Estimates from a network trained on simulations for possibly hypothetical materials:

Q: What does ML-DFT-r2SCAN give for Ti22Ta2EuS10 in C2/m, no. 12?
A: The estimated band gap is 0.00 eV.

Q: What does ML-r2SCAN+rVV10 give for glassy Ba–Hf–Ge–O (21 at.% Ba, 10.5 at.% Hf, 8.9 at.% Ge and 59.7 at.% O) (remark: a learned potential made the glass)?
A: The formation energy is -3.05 eV/atom.